La<sub>6</sub>SnP<sub>2</sub>Te<sub>3</sub> (Fddd)
functional: ML-r²SCAN+rVV10
C<sub>abs</sub>/V of a small sphere in water (400–700 nm): 11.0 μm²/μm³

Ba<sub>2</sub>Sr<sub>2</sub>ZnTi<sub>5</sub>O<sub>15</sub> (Pm)
functional: ML-DFT (r2SCAN)
net magnetization: 0.000 μ_B/atom

TiO<sub>2</sub> (110) [P4<sub>2</sub>/mnm]/Zn<sub>2</sub>PN<sub>3</sub> (100) junction
functional: ML-r²SCAN+rVV10
interface dipole Δ: 0.37 eV

intermetallic ScCo<sub>6</sub>Ni<sub>2</sub>Os<sub>3</sub> (P4/mmm)
functional: ML-DFT (r2SCAN)
C<sub>abs</sub>/V of a small sphere in water (400–700 nm): 10.5 μm²/μm³

K<sub>3</sub>SbI<sub>6</sub> (C2/m)
functional: ML-r²SCAN with spin–orbit coupling
valence-band spin splitting: 0.00 meV

In2AgGe5PPt3 (Fmmm)
functional: ML-DFT (r2SCAN)
RMS Fermi velocity: 6.18 ×10⁵ m/s

Zr<sub>2</sub>Pt<sub>2</sub>GaSi<sub>3</sub> (zirconium platinum gallium silicide) (Cm)
functional: ML-DFT (r2SCAN)
volume per atom: 16.5 Å^3/atom

(112)-oriented CaSi(AsO<sub>4</sub>)<sub>2</sub> surface (C2/m)
functional: ML-DFT (r2SCAN)
height of occupied surface states above the valence-band maximum (VBM): 0.457 eV

SrAg<sub>2</sub>(SeO<sub>3</sub>)<sub>2</sub> (P-1)
functional: ML-hybrid DFT (HSE06)
estimated direct band gap: 4.13 eV

ScGaS<sub>3</sub> (scandium gallium sulfide) (Pnma)
functional: ML-DFT (r2SCAN)
α<sub>e</sub>: 1.81

CuSO<sub>3</sub> (P2<sub>1</sub>/c), at 300 kelvin
functional: ML-r²SCAN+rVV10
median MFP of heat-carrying phonons: 16.1 nm

Au<sub>3</sub>O<sub>4</sub>Bi<sub>4</sub> (I-42m)
functional: ML-DFT (r2SCAN)
specific heat c<sub>v</sub> at 298 K: 0.169 J/g·K

intermetallic IrAg<sub>4</sub> (C2/m)
functional: ML-DFT (r2SCAN)
C<sub>abs</sub>/V of a small sphere in water (400–700 nm): 18.5 μm²/μm³

Mn<sub>21</sub>Zn<sub>2</sub>CoP<sub>2</sub>C<sub>4</sub> (Cm)
functional: ML-DFT (r2SCAN)
net magnetization: 0.003 μ_B/atom

Bi3TeI7 (P1)
functional: ML-r²SCAN+rVV10 shifted to the HSE06 gap
Abbe's number: 5.36

intermetallic Y<sub>2</sub>ZnPt<sub>3</sub>Hf<sub>4</sub> (P-6m2)
functional: ML-DFT (r2SCAN)
Debye temp.: 206 K